Surrogate-model predictions

compound & method & remark & W$_{sep}$ [J/m2] \\
\hline
La (111) bonded to anti-CdI2-type Nb$_2$C (01$\bar{1}$2) & surrogate r2SCAN+rVV10 & this method has passed no lab check, and failed one on pairs that react & 2.7 \\
R$\bar{3}$m BaGeF$_6$ (11$\bar{2}$0) covered by P$\bar{4}$2$_1$m BaSe$_3$ (100) & surrogate r2SCAN+rVV10 & - & 0.3 \\
Fm$\bar{3}$m ThGe (100) covered by Pmmn Cu$_3$Sn (021) & surrogate r2SCAN+rVV10 & - & 2.1 \\
Cmcm BaPdS$_2$ (110) covered by P6$_3$/mmc Nb$_2$GaC (0001) & surrogate r2SCAN+rVV10 & this method failed a lab check: work of separation & 3.3 \\
Pm$\bar{3}$m Pd$_3$Sn (100) covered by P6$_3$/mmc Ru (10$\bar{1}$0) & surrogate r2SCAN+rVV10 & - & 4.3 \\
P$\bar{6}$2m SrAs (10$\bar{1}$0) covered by P4/nmm PbClF (001) & surrogate r2SCAN+rVV10 & - & 0.9 \\
P2/c InNbO$_4$ (110) covered by R$\bar{3}$m B$_6$As (10$\bar{1}$1) & surrogate r2SCAN+rVV10 & - & 2.3 \\
P$\bar{1}$ Te$_3$SeO$_8$ (001) covered by C2/c Nb$_2$O$_5$ (001) & surrogate r2SCAN+rVV10 & - & 0.7 \\
Cmcm BaPd(010) on Pnma LaAsTe(101) & surrogate r2SCAN+rVV10 & this method failed a lab check: work of separation & 0.8 \\
I4/m Nb$_5$Se$_4$ (110) covered by P$\bar{3}$m1 ZrTe$_2$ (0001) & surrogate r2SCAN+rVV10 & - & 0.5 \\
Pm-3n Cr3Si(100) on Imm2 Cu2SnTe3(010) & surrogate r2SCAN+rVV10 & - & 2 \\
Fm$\bar{3}$m RbF (100) covered by P6$_3$/mmc Mg (10$\bar{1}$0) & surrogate r2SCAN+rVV10 & this method failed a lab check: work of separation & 0.4 \\
Cmcm CsCuO (010) covered by Fd$\bar{3}$m Fe$_3$O$_4$ (111) & surrogate r2SCAN+rVV10 & this method failed a lab check: work of separation & 0.8 \\
I4/mcm TiSb$_2$ (110) covered by Pnma Co$_2$Si (001) & surrogate r2SCAN+rVV10 & - & 2.9 \\
Cmcm InVO$_4$ (010) covered by Pm$\bar{3}$m NiAl (110) & surrogate r2SCAN+rVV10 & this method failed a lab check: work of separation & 1.4 \\
P6$_3$/mmc InGaO$_3$ (0001) covered by Ibam SiS$_2$ (100) & surrogate r2SCAN+rVV10 & - & 0.2 \\
Pm$\bar{3}$m TiRe (100) covered by P6$_3$/mmc Mg (10$\bar{1}$0) & surrogate r2SCAN+rVV10 & - & 3.5 \\
Pm$\bar{3}$m ZrIr$_3$ (100) covered by Ccce AuSn$_4$ (010) & surrogate r2SCAN+rVV10 & - & 3.5 \\
I4$_1$/amd Mo$_2$N (101) covered by Pnma Fe$_3$C (110) & surrogate r2SCAN+rVV10 & - & 4.6 \\
Pm-3m LaPb3(110) on F-43m SiGe(110) & surrogate r2SCAN+rVV10 & this method failed a lab check: work of separation & 1.6 \\
P2$_1$ Te$_2$O$_5$ (10$\bar{1}$) covered by R$\bar{3}$m RbHoSe$_2$ (10$\bar{1}$4) & surrogate r2SCAN+rVV10 & - & 0.9 \\
Im-3m Ta(100) on Fm-3m Rb2S(110) & surrogate r2SCAN+rVV10 & this method failed a lab check: work of separation & 0.9 \\
P63/mmc Tm(0001) on P4/mmm TiAlN2(110) [rock salt (100)] & surrogate r2SCAN+rVV10 & - & 2.5 \\
Pm-3m CuAu3(110) on P6/mmm BaAg5(0001) & surrogate r2SCAN+rVV10 & - & 2.3 \\
P$\bar{6}$m2 TaN (10$\bar{1}$1) covered by P4$_2$/mnm CrO$_2$ (100) & surrogate r2SCAN+rVV10 & - & 3.7 \\
F$\bar{4}$3m InP (110) covered by P$\bar{4}$m2 InGaAs$_2$ (001) [zincblende (100)] & surrogate r2SCAN+rVV10 & - & 0.8 \\
I4/mcm Zr2Si(211) on Fm-3m Au(111) & surrogate r2SCAN+rVV10 & - & 3.1 \\
P6/mmm VB$_2$ (10$\bar{1}$1) covered by P$\bar{6}$m2 WN (0001) & surrogate r2SCAN+rVV10 & - & 5.5 \\
P4/nmm ZrSiS (001) covered by P6$_3$/mmc Cd (10$\bar{1}$1) & surrogate r2SCAN+rVV10 & - & 0.7 \\
Cmcm LaRh (010) covered by Fm$\bar{3}$m Ni (100) & surrogate r2SCAN+rVV10 & - & 2.8 \\
Pm$\bar{3}$m LuPd (100) covered by P6/mmm FeSn (10$\bar{1}$0) & surrogate r2SCAN+rVV10 & - & 3 \\
Fd$\bar{3}$m ZnGa$_2$O$_4$ (100) covered by Pa$\bar{3}$ PdAs$_2$ (100) & surrogate r2SCAN+rVV10 & this method failed a lab check: work of separation & 1.5 \\